Neural-network predictions for known or invented materials:

ML-DFT-HSE06 run on Al₂BiSb in I-42d, no. 122, Sb-on-Bi antisite defect (SbBi) (remark: further charges may be stable) finished: transition level above valence band (+1/0) = 0.01 eV
ML-r2SCAN with HSE06 band edges run on BaSrZn2O2Se2 in P3m1, Al on Zn's site (remark: further charges may be stable) finished: transition level above valence band (+1/0) = 3.09 eV
ML-DD-RSH-CAM run on CaCd₄O₅ in I4/m, no. 87, O self-interstitial (Oᵢ) (remark: further charges may be stable) finished: transition level above valence band (+1/0) = 1.15 eV
ML-DFT-HSE06 run on CaCu₂S₂ in P-3m1, no. 164, Cu-site In (InCu) (remark: further charges may be stable) finished: transition level above valence band (+1/0) = 1.33 eV
ML-r2SCAN with HSE06 band edges run on AlP in F-43m, C on P's site (remark: further charges may be stable) finished: transition level above valence band (+1/0) = 0.02 eV
ML-DD-RSH-CAM run on Na5BiO5 in C2/m, O vacancy (remark: further charges may be stable) finished: transition level above valence band (+1/0) = 3.05 eV
ML-DFT-HSE06 run on Ge2SiAs3 in C2/m, Te on As's site (remark: further charges may be stable) finished: transition level above valence band (+1/0) = 1.05 eV
ML-r2SCAN with HSE06 band edges run on MgZnO2 in R-3m, N on O's site (remark: further charges may be stable) finished: transition level above valence band (+1/0) = 1.12 eV
ML-DFT-HSE06 run on CdS₄N₂H₄Cl₂ in C2/m, no. 12, vacancy on the Cd sublattice (VCd) (remark: further charges may be stable) finished: transition level above valence band (+1/0) = 0.67 eV
ML-DFT-HSE06 run on HfNiSn in F-43m, interstitial Cu (remark: further charges may be stable) finished: transition level above valence band (+1/0) = 0.38 eV
ML-DFT-HSE06 run on Sn₃N₄ in P6₃/m, no. 176, Sn-on-N antisite defect (SnN) (remark: further charges may be stable) finished: transition level above valence band (+1/0) = 1.71 eV
ML-DD-RSH-CAM run on Ba3Mo2As4 in P-43m, Te on As's site (remark: further charges may be stable) finished: transition level above valence band (+1/0) = 0.62 eV
ML-DD-RSH-CAM run on SrNbVO₆ in P2₁2₁2₁, no. 19, vanadium-site Mg (Mg_V) (remark: further charges may be stable) finished: transition level above valence band (+1/0) = 2.25 eV
ML-r2SCAN with HSE06 band edges run on Mg₂SiO₄ in Pnma, no. 62, O self-interstitial (Oᵢ) (remark: further charges may be stable) finished: transition level above valence band (+1/0) = 1.09 eV
ML-r2SCAN with HSE06 band edges run on SrCd₂As₂ in Pnma, no. 62, As-on-Cd antisite defect (AsCd) (remark: further charges may be stable) finished: transition level above valence band (+1/0) = 0.48 eV
ML-r2SCAN+rVV10 with HSE06 band edges run on SrSe in Fm-3m, N on Se's site (remark: further charges may be stable) finished: transition level above valence band (+1/0) = 0.60 eV
ML-r2SCAN with HSE06 band edges run on Tl5Fe8S10 in I4/m, Cu on Tl's site (remark: further charges may be stable) finished: transition level above valence band (+1/0) = 0.40 eV
ML-r2SCAN with HSE06 band edges run on BeSnAsP in I2₁2₁2₁, no. 24, As-site Te (TeAs) (remark: further charges may be stable) finished: transition level above valence band (+1/0) = 1.24 eV
ML-r2SCAN with HSE06 band edges run on AgSbS₂ in C2/c, no. 15, Ag-site Eu (EuAg) (remark: further charges may be stable) finished: transition level above valence band (+1/0) = 1.82 eV
ML-r2SCAN with HSE06 band edges run on Tl₉GaTi₃O₁₂ in P1, no. 1, vacancy on the Tl sublattice (VTl) (remark: further charges may be stable) finished: transition level above valence band (+1/0) = 0.37 eV
ML-DFT-HSE06 run on Ca₂ZnMnO₅ in Ima2, no. 46, Mn-site Al (AlMn) (remark: further charges may be stable) finished: transition level above valence band (+1/0) = 0.17 eV
ML-DFT-HSE06 run on SrGe₂O₅ in Cmce, no. 64, Sr-site Pr (PrSr) (remark: further charges may be stable; 4f levels left out) finished: transition level above valence band (+1/0) = 4.17 eV
ML-r2SCAN with HSE06 band edges run on TiSiO4 in F-43m, interstitial H (remark: further charges may be stable) finished: transition level above valence band (+1/0) = 4.02 eV
ML-DFT-HSE06 run on CaBi2Se4 in Imma, Cu on Ca's site (remark: further charges may be stable) finished: transition level above valence band (+1/0) = 0.01 eV
ML-r2SCAN with HSE06 band edges run on Sr4Ta2O9 in P63/m, Se on Sr's site (remark: further charges may be stable) finished: transition level above valence band (+1/0) = 1.97 eV
ML-DFT-HSE06 run on Ca₂Sn in Pnma, no. 62, Sn-site Ge (GeSn) (remark: further charges may be stable) finished: transition level above valence band (+1/0) = 0.01 eV
ML-r2SCAN+rVV10 with HSE06 band edges run on AgInTeSe in Cc, no. 9, Te-site F (FTe) (remark: further charges may be stable) finished: transition level above valence band (+1/0) = 0.90 eV
ML-DFT-HSE06 run on BaEuSiS₄ in P2₁/m, no. 11, Ba-on-Eu antisite defect (BaEu) (remark: further charges may be stable) finished: transition level above valence band (+1/0) = 0.49 eV
ML-DD-RSH-CAM run on Ge₂SeTe in P2₁/m, no. 11, Ge-site Sb (SbGe) (remark: further charges may be stable) finished: transition level above valence band (+1/0) = 0.64 eV
ML-DD-RSH-CAM run on Mg₂Hg₂Ge₅As₁₀ in P-1, no. 2, vacancy on the As sublattice (VAs) (remark: further charges may be stable) finished: transition level above valence band (+1/0) = 0.27 eV
ML-DFT-HSE06 run on Sr₂SnO₄ in I4/mmm, no. 139, O-site Cl (ClO) (remark: further charges may be stable) finished: transition level above valence band (+1/0) = 4.34 eV
ML-DFT-HSE06 run on CdGeN₂ in I-42d, no. 122, N-site O (ON) (remark: further charges may be stable) finished: transition level above valence band (+1/0) = 2.03 eV